Machine-learning estimates, not calculations

At the surrogate r2SCAN+rVV10 level, Im-3m Na(110) on F-43m BAs(111)B (remark: this method failed a lab check: work of separation) shows a W_sep of 1.7 J/m^2.
According to surrogate r2SCAN+rVV10, P63/mmc Ru(10-10) on Fm-3m AgCl(100) (remark: this method failed a lab check: work of separation) has a W_sep of 1.6 J/m^2.
At the surrogate r2SCAN+rVV10 level, P6/mmm TiB2(0001) on Pm-3m Sc3InN(111) shows a W_sep of 5.5 J/m^2.
At the surrogate r2SCAN+rVV10 level, Ta2C(01-11)/LaTaO4(100) (remark: this method failed a lab check: work of separation) shows a W_sep of 1.5 J/m^2.
At the surrogate r2SCAN+rVV10 level, RuB2(100)/NbFeSb(110) (remark: this method failed a lab check: work of separation) shows a W_sep of 3.6 J/m^2.
According to surrogate r2SCAN+rVV10, ZrTe(11-20)/OsP2(010) (remark: this method failed a lab check: work of separation) has a W_sep of 1.9 J/m^2.
According to surrogate r2SCAN+rVV10, I4/mmm XeF2(101) on P4/nmm BiOBr(001) has a W_sep of 0.2 J/m^2.
According to surrogate r2SCAN+rVV10, Ag(100)/Ba3P4(110) (remark: this method failed a lab check: work of separation) has a W_sep of 1 J/m^2.
According to surrogate r2SCAN+rVV10, K(100)/TiSi2(010) (Cmcm) has a W_sep of 1 J/m^2.
At the surrogate r2SCAN+rVV10 level, MgTe2(100)/NaF(100) shows a W_sep of 0.2 J/m^2.
According to surrogate r2SCAN+rVV10, P4/nmm BaHI(001) on Pbam Pb3O4(100) has a W_sep of 0.3 J/m^2.
At the surrogate r2SCAN+rVV10 level, Ag(111)/TiIr3(110) shows a W_sep of 2.9 J/m^2.
According to surrogate r2SCAN+rVV10, Ag2F(10-10)/CuAu3(110) has a W_sep of 1.8 J/m^2.
According to surrogate r2SCAN+rVV10, ZrMo2(111)/PbF2(111) (remark: this method failed a lab check: work of separation) has a W_sep of 2.1 J/m^2.
At the surrogate r2SCAN+rVV10 level, K(111)/Na2Te(111) (remark: this method failed a lab check: work of separation) shows a W_sep of 0.3 J/m^2.
At the surrogate r2SCAN+rVV10 level, CuAu3(111)/LaRh2(111) shows a W_sep of 3.1 J/m^2.
At the surrogate r2SCAN+rVV10 level, Sb(01-15)/Re(0001) shows a W_sep of 2.2 J/m^2.
At the surrogate r2SCAN+rVV10 level, GaGeTe(0001)/La2O2Te(101) shows a W_sep of 0.3 J/m^2.
According to surrogate r2SCAN+rVV10, the TiAl-terminated antiperovskite-type Ti3AlN(111)–Na(110) interface (remark: this method has passed no lab check, and failed one on pairs that react) has a W_sep of 1.2 J/m^2.
According to surrogate r2SCAN+rVV10, Sr3Sn2O7(100)/NdS2(010) has a W_sep of 0.9 J/m^2.
At the surrogate r2SCAN+rVV10 level, NbSe2(0001)/BaBiO3(001) (remark: this method failed a lab check: work of separation) shows a W_sep of 0.4 J/m^2.
At the surrogate r2SCAN+rVV10 level, Fm-3m Fe3Al(110) on P6/mmm BaAg5(0001) shows a W_sep of 2.3 J/m^2.
According to surrogate r2SCAN+rVV10, V2AlC(0001)/YN(100) (remark: this method failed a lab check: work of separation) has a W_sep of 2.1 J/m^2.
According to surrogate r2SCAN+rVV10, CoSi2(111)/ε-GaSe(0001) (remark: this method failed a lab check: work of separation) has a W_sep of 0.4 J/m^2.